Rough figures, taken from calculations and perturbed at random.

For a system consisting of Al on Sn's site next to a vacancy of O in rutile SnO2 (P42/mnm) (remark: at or just beyond a band edge in HSE06), the approximate hybrid DFT (HSE06) trap level Et − Ev (+/0) is about 2.72 eV.
For reference, the approximate DFT (r2SCAN) trap level Et − Ev (0/-) for the Se_S–N_S complex in molybdenite (MoS₂) (P6₃/mmc, no. 194) (remark: N_S–Se_S(-1) has its parts in two layers) is about -0.2 eV.
If you need the trap level Et − Ev (0/2-) for Zn on Al's site next to interstitial H in wurtzite AlN (P63mc), approximate PBE0 gives about 4.66 eV.
The trap level Et − Ev (3+/2+) that approximate DFT (r2SCAN) assigns to the Nᵢ–B_Ga complex in GaN is about -0.4 eV.
Approximate PBE0 | the Liᵢ–Be_Ga complex in beta-Ga₂O₃ | trap level Et − Ev (+/0) | about 1.3 eV
In the case of Si on Sc's site next to Si on Sc's site in cubic Sc2O3 (Ia-3), the trap level Et − Ev (2+/0) from approximate PBE0 is 5.6 eV.
The short answer is that the approximate hybrid DFT (HSE06) trap level Et − Ev (+/0) for the V_Si–P_Si complex in zircon (ZrSiO₄) (remark: P_Si–v_Si(+1) can rearrange into a lower defect; the host may rearrange around P_Si–v_Si(+1); P_Si–v_Si can rearrange into a lower defect) is about 2.20 eV.
At the approximate hybrid DFT (HSE06) level, the trap level Et − Ev (0/-) for the V_Si–P_Ge complex in zinc-blende SiGe (chemically ordered alloy) is about 0.27 eV.
The trap level Et − Ev (3-/4-) for a vacancy of Hf next to a vacancy of O in monoclinic HfO2 (P21/c) (remark: v_Hf–v_O(-4) may not be converged), according to approximate PBE0, is about 5.5 eV.
As for O on N's site next to Zr on Al's site in wurtzite AlN (P63mc), the trap level Et − Ev (0/-) with approximate hybrid DFT (HSE06) comes out at about 4.32 eV.
Estimated trap level Et − Ev (+/0) for Na on Ca's site next to interstitial H in CaF2 (Fm-3m) (approximate PBE0): 1.1 eV.
Using approximate hybrid DFT (HSE06), we find that the trap level Et − Ev (-/2-) for the V_As–Be_Al complex in AlAs (remark: the host may rearrange around Be_Al–v_As(-2)) is 2.0 eV.
[approximate DFT (r2SCAN)] The trap level Et − Ev (+/0) for the V_O–V_Mg complex in MgO is -0.22 eV.
